Machine-learning estimates, not calculations

Within ML-HSE06, interstitial potassium neighboring tungsten incorporated on the hafnium sublattice in baddeleyite-type hafnium(IV) oxide is found to have an association energy for neutral pair from neutral constituents (energy released on pairing) of 1.23 eV.
Tin incorporated on the zirconium sublattice neighboring hafnium incorporated on the zirconium sublattice in monoclinic zirconium(IV) oxide (P21/c) was studied in surrogate HSE06, where its association energy for Hf(Zr)^{0} + Sn(Zr)^{0} → (Hf(Zr)–Sn(Zr))^{0} (energy released on pairing) equals 0 eV.
A carbon vacancy neighboring gold incorporated on the silicon sublattice in β-carborundum was studied in ML-estimated HSE06, where its association energy for neutral pair from neutral constituents (energy released on pairing) equals 5.13 eV.
Within ML-predicted HSE06, In on Al's site next to Sn on Al's site in wurtzite AlN (P63mc) is found to have an association energy for neutral pair from neutral constituents (energy released on pairing) of 0.03 eV.
Within surrogate HSE06, Si on Zn's site next to Zr on Zn's site in wurtzite ZnO (P63mc) is found to have an association energy for Si(Zn)^{+2} + Zr(Zn)^{+2} + 2 e⁻ → (Si(Zn)–Zr(Zn))^{+2} (energy released on pairing) of -0.87 eV.
Within estimated HSE06, interstitial oxygen neighboring a calcium vacancy in cubic calcium difluoride is found to have an association energy for V(Ca)^{-2} + O(i)^{0} → (V(Ca)–O(i))^{-2} (energy released on pairing) of 0.77 eV.
Rhenium incorporated on the indium sublattice neighboring calcium incorporated on the gallium sublattice in indium gallium zinc oxide (P2/m) (an ordered alloy) was studied in ML-predicted HSE06, where its association energy for Ca(Ga)^{-1} + Re(In)^{+1} → (Ca(Ga)–Re(In))^{0} (energy released on pairing) equals 0.48 eV.
Within ML-HSE06, S on O's site next to Se on O's site in α-Al2O3 (R-3c) is found to have an association energy for Fermi energy at the valence band edge (energy released on pairing) of -1.33 eV.
Interstitial nitrogen neighboring a substitutional palladium impurity in diamond cubic elemental silicon was studied in surrogate HSE06, where its association energy for neutral pair from neutral constituents (energy released on pairing) equals 1.4 eV.
Within estimated HSE06, an oxygen vacancy neighboring selenium incorporated on the oxygen sublattice in α-quartz silicon(IV) oxide (P3221) is found to have an association energy for Se(O)^{0} + V(O)^{-1} → (Se(O)–V(O))^{-1} (energy released on pairing) of 1.01 eV.
A substitutional tellurium impurity neighboring a substitutional platinum impurity in diamond-cubic germanium (Fd-3m) was studied in ML-HSE06, where its association energy for Pt(Ge)^{0} + Te(Ge)^{+2} → (Pt(Ge)–Te(Ge))^{+2} (energy released on pairing) equals 0.63 eV.
F on O's site next to Na on Ga's site in β-Ga2O3 (C2/m) was studied in ML-HSE06, where its association energy for F(O)^{+1} + Na(Ga)^{0} → (F(O)–Na(Ga))^{+1} (energy released on pairing) equals 0.96 eV.
Within ML-estimated HSE06, Sn on Ga's site next to interstitial Co in wurtzite GaN (P63mc) is found to have an association energy for Sn(Ga)^{+1} + Co(i)^{+1} → (Sn(Ga)–Co(i))^{+2} (energy released on pairing) of -0.54 eV.
Interstitial copper neighboring titanium incorporated on the hafnium sublattice in ordered Hf0.5Zr0.5O2 (Pc) (an ordered alloy) was studied in surrogate HSE06, where its association energy for Ti(Hf)^{-1} + Cu(i)^{+1} → (Ti(Hf)–Cu(i))^{0} (energy released on pairing) equals 0.68 eV.
Interstitial carbon neighboring sulfur incorporated on the nitrogen sublattice in sinoite (disilicon dinitride oxide) was studied in estimated HSE06, where its association energy for neutral pair from neutral constituents (energy released on pairing) equals 2.64 eV.
Interstitial fluorine neighboring a substitutional sulfur impurity in carbon (Fd-3m) was studied in ML-estimated HSE06, where its association energy for S(C)^{0} + F(i)^{-1} → (S(C)–F(i))^{-1} (energy released on pairing) equals 1.03 eV.
Interstitial hydrogen neighboring chlorine incorporated on the oxygen sublattice in cubic diindium trioxide was studied in estimated HSE06, where its association energy for Cl(O)^{+1} + H(i)^{+1} → (Cl(O)–H(i))^{+2} (energy released on pairing) equals -0.31 eV.
Within estimated HSE06, interstitial carbon neighboring niobium incorporated on the gallium sublattice in zinc-blende gallium monoarsenide is found to have an association energy for neutral pair from neutral constituents (energy released on pairing) of 0.87 eV.
Within estimated HSE06, Ag on Ge's site next to interstitial Cu in rutile GeO2 (P42/mnm) is found to have an association energy for neutral pair from neutral constituents (energy released on pairing) of 5.67 eV.
Within estimated HSE06, interstitial potassium neighboring boron incorporated on the copper sublattice in cuprite (red copper oxide) is found to have an association energy for neutral pair from neutral constituents (energy released on pairing) of 0.34 eV.
Within surrogate HSE06, gallium incorporated on the nitrogen sublattice neighboring boron incorporated on the silicon sublattice in β-trisilicon tetranitride is found to have an association energy for B(Si)^{-1} + Ga(N)^{0} → (B(Si)–Ga(N))^{-1} (energy released on pairing) of 0.88 eV.
Zirconium incorporated on the silicon sublattice neighboring boron incorporated on the silicon sublattice in zircon-type hafnium(IV) silicate was studied in ML-predicted HSE06, where its association energy for B(Si)^{-1} + Zr(Si)^{-2} → (B(Si)–Zr(Si))^{-3} (energy released on pairing) equals -0.16 eV.
Interstitial nitrogen neighboring interstitial iron in zinc-blende ZnS was studied in ML-estimated HSE06, where its association energy for Fe(i)^{+2} + N(i)^{0} → (Fe(i)–N(i))^{+2} (energy released on pairing) equals 0.87 eV.
Ca on Mo's site next to K on Mo's site in 2H-MoS2 (P63/mmc) was studied in ML-predicted HSE06, where its association energy for Ca(Mo)^{-1} + K(Mo)^{-1} → (Ca(Mo)–K(Mo))^{-2} (energy released on pairing) equals 1.29 eV.